Surrogate-model predictions

zircon-structured ZrSiO4(100)–Al3Sc(111) interface
functional: ML-estimated r²SCAN+rVV10
remark: this method failed a lab check: a work of adhesion's change between two substrates
separation work: 1.1 J m-2

I41/amd YSi2(001) on Cmc21 SrBi2Ta2O9(100)
functional: ML-estimated r²SCAN+rVV10
remark: this method failed a lab check: work of separation
ideal work of separation (W_sep): 2.2 J m-2

B-ended rhombohedral MoB2-structured MoB2(0001)–Ni(111) interface
functional: ML-estimated r²SCAN+rVV10
remark: this method has passed no lab check, and failed one on pairs that react
separation work: 4.5 J m-2

cubic ThSe(100) on top of tetragonal Nb3B2(110)
functional: ML-estimated r²SCAN+rVV10
ideal work of separation (W_sep): 3.1 J m-2

cubic ScS(100) on top of orthorhombic Ga(001)
functional: ML-estimated r²SCAN+rVV10
ideal work of separation (W_sep): 1.1 J m-2

tetragonal ZrO2(001) on top of cubic BN(100)
functional: ML-estimated r²SCAN+rVV10
ideal work of separation (W_sep): 4.4 J m-2

orthorhombic CaNb2O4(010) on top of orthorhombic MgNb2O6(100)
functional: ML-estimated r²SCAN+rVV10
ideal work of separation (W_sep): 3.1 J m-2

tetragonal Ti2N(210) on top of cubic TiRu(100)
functional: ML-estimated r²SCAN+rVV10
ideal work of separation (W_sep): 4.8 J m-2

Pm-3m HfRu(111) on P63/mmc Ti2InN(0001)
functional: ML-estimated r²SCAN+rVV10
ideal work of separation (W_sep): 4.7 J m-2

cubic CoSi2(111) on top of hexagonal ZnS(10-10) [4H polytype]
functional: ML-estimated r²SCAN+rVV10
remark: this method failed a lab check: work of separation
ideal work of separation (W_sep): 1.1 J m-2

Im-3m Nb(100) on P-3m1 BaMg2Sb2(10-11)
functional: ML-estimated r²SCAN+rVV10
remark: this method failed a lab check: work of separation
ideal work of separation (W_sep): 1.5 J m-2

cubic Nb3Au(111) on top of cubic Cu(111)
functional: ML-estimated r²SCAN+rVV10
ideal work of separation (W_sep): 3.4 J m-2

P-3m1 SrZn2P2(0001) on P-3m1 La2O3(0001)
functional: ML-estimated r²SCAN+rVV10
ideal work of separation (W_sep): 1.5 J m-2

cubic Mg2Si(111) on top of cubic SrTiO3(110)
functional: ML-estimated r²SCAN+rVV10
ideal work of separation (W_sep): 1.1 J m-2

hexagonal Ru(10-11) on top of hexagonal BaAg5(11-21)
functional: ML-estimated r²SCAN+rVV10
ideal work of separation (W_sep): 2.7 J m-2

cubic Na(110) on top of hexagonal YbSi2(11-20)
functional: ML-estimated r²SCAN+rVV10
ideal work of separation (W_sep): 0.9 J m-2

F-43m GaAs(110) on P-3m1 La2O3(01-11)
functional: ML-estimated r²SCAN+rVV10
ideal work of separation (W_sep): 0.6 J m-2

ruthenium diboride-structured OsB2(210)–La(111) interface
functional: ML-estimated r²SCAN+rVV10
remark: this method has passed no lab check, and failed one on pairs that react
separation work: 3.2 J m-2

MoSi-ended A15-structured Mo3Si(001)–Pb(111) interface
functional: ML-estimated r²SCAN+rVV10
remark: this method has passed no lab check, and failed one on pairs that react
separation work: 1.8 J m-2

Fd-3m ScNi2(111) on Fm-3m AcH2(111)
functional: ML-estimated r²SCAN+rVV10
ideal work of separation (W_sep): 2.3 J m-2

cubic ZrIr3(111) on top of cubic HoRh(111)
functional: ML-estimated r²SCAN+rVV10
ideal work of separation (W_sep): 3.8 J m-2

tetragonal NbRu(111) on top of monoclinic Ga4GeO8(20-1)
functional: ML-estimated r²SCAN+rVV10
remark: this method failed a lab check: work of separation
ideal work of separation (W_sep): 1.5 J m-2

rhombohedral B13C2(01-12) on top of cubic Al(111)
functional: ML-estimated r²SCAN+rVV10
ideal work of separation (W_sep): 2.8 J m-2

orthorhombic Y3Ge5(011) on top of tetragonal MgGeAs2(100)
functional: ML-estimated r²SCAN+rVV10
remark: this method failed a lab check: work of separation
ideal work of separation (W_sep): 1.5 J m-2